Compound	Symmetry	Case	Method	Remark	Acceptor ionization energy (−/0) [eV]
AgBi4F13	I-4	O on F's site	ML-r2SCAN with HSE06 band edges	further charges may be stable	1.6
LaPtTaO6	Cm	Cl on O's site	ML-r2SCAN with HSE06 band edges	further charges may be stable	2.3
AlN	P63mc	Y on Al's site	ML-r2SCAN with HSE06 band edges	further charges may be stable	5.9
cubic Cd3BeSe4	P-43m, #215	substitutional N on the Se site	ML-r2SCAN+rVV10 with HSE06 band edges	further charges may be stable	0.2
Mg2Ge7O16	P-4b2	P on O's site	ML-HSE	further charges may be stable	3.4
orthorhombic Zn2TaN3	Cmc2_1, #36	substitutional Li on the Zn site	ML-DD-RSH-CAM	further charges may be stable	0.6
trigonal Cu2GaAlO4	P-3m1, #164	H at an interstitial site	ML-HSE	further charges may be stable	2.3
y-YDS	-	substitutional Ca on the Y site	ML-r2SCAN with HSE06 band edges	further charges may be stable	1.5
Zn2InGaS4	I-4	Ir on Ga's site	ML-r2SCAN with HSE06 band edges	further charges may be stable	1.1
RuS2	Pa-3	N on S's site	ML-HSE	further charges may be stable	0.9
cubic In3GaO6	Ia-3, #206	substitutional Mg on the Ga site	ML-r2SCAN with HSE06 band edges	further charges may be stable	0.7
tetragonal LiBeP	P4/nmm, #129	Be antisite on the Li site	ML-HSE	further charges may be stable	1.7